Calculated results with some random noise added

Compound	Space group	System	Theory	Remark	Result
4H-SiC	-	Be$_{\mathrm{Si}}$-B$_{\mathrm{C}}$ pair	approximate HSE06	B_C–Be_Si(+3) can rearrange into a lower defect; B_C–Be_Si can rearrange into a lower defect	binding energy E$_b$ for Fermi energy at the valence band edge (isolated defects minus complex) 3.17 eV
diamond cubic Si	Fd-3m	In on Si's site next to interstitial Cr	approximate HSE06	-	binding energy E$_b$ for (In$_{\mathrm{Si}}$–Cr$_{\mathrm{i}}$) (q = +1) from In$_{\mathrm{Si}}$ (q = 0) + Cr$_{\mathrm{i}}$ (q = +1) (isolated defects minus complex) 0.65 eV